formula, theory, remark, work of separation [J/m²]
TiN(001) deposited on ZrSiO4(100), ML-r2SCAN+rVV10, this method failed a lab check, 0.81
In(101) deposited on BAs(110), ML-r2SCAN+rVV10, this method failed a lab check, 1.09
K(110) deposited on Al-terminated Ti3AlC2(0001), ML-r2SCAN+rVV10, this method failed a lab check, 0.80
Fe(110) deposited on TiSi(210), ML-r2SCAN+rVV10, this method failed a lab check, 3.79
Co(0001) on B-ended MoB2(0001) (rhombohedral MoB2 structure), ML-r2SCAN+rVV10, this method failed a lab check, 4.18
Ti(0001) on SrF2(111) (fluorite structure), ML-r2SCAN+rVV10, this method failed a lab check, 0.85
Zn(0001) deposited on corundum-type Ga2O3(01−12), ML-r2SCAN+rVV10, this method failed a lab check, 0.91
Zr(0001) deposited on YF3(010), ML-r2SCAN+rVV10, this method failed a lab check, 0.89
Pd(111) deposited on C49-type TiSi2(001), ML-r2SCAN+rVV10, this method failed a lab check, 4.55
Pt(111) deposited on ZrN(110), ML-r2SCAN+rVV10, this method failed a lab check, 4.19
Pd(001) deposited on HfC(110), ML-r2SCAN+rVV10, this method failed a lab check, 4.62
Al3Sc(111) on TiSi(001) (FeB structure), ML-r2SCAN+rVV10, this method failed a lab check, 2.42
Au(001) deposited on SnO2(100), ML-r2SCAN+rVV10, this method failed a lab check, 0.79
Pb(001) deposited on LiYF4(101), ML-r2SCAN+rVV10, this method failed a lab check, 0.24
RuAl(110) deposited on BaO-terminated BaZrO3(001), ML-r2SCAN+rVV10, this method failed a lab check, 0.87
Os(0001) deposited on B-terminated ScB2(11−21), ML-r2SCAN+rVV10, this method failed a lab check, 5.00
Fe(110) deposited on LaPO4(010), ML-r2SCAN+rVV10, this method failed a lab check, 0.83
Cd(0001) deposited on KCl(110), ML-r2SCAN+rVV10, this method failed a lab check, 0.30
Ba(110) deposited on Al2SiO5(101), ML-r2SCAN+rVV10, this method failed a lab check, 1.13
Co(0001) on Zr-ended ZrB2(0001) (aluminium diboride structure), ML-r2SCAN+rVV10, this method failed a lab check, 4.75
TiN(001) on ThO2(111) (fluorite structure), ML-r2SCAN+rVV10, this method failed a lab check, 0.82
RuAl(110) deposited on Ca-terminated CaZrO3(010), ML-r2SCAN+rVV10, this method failed a lab check, 1.22
Na(110) deposited on VC(001), ML-r2SCAN+rVV10, this method failed a lab check, 1.09
Sb(0001) on LaPO4(001) (monazite structure), ML-r2SCAN+rVV10, this method failed a lab check, 0.30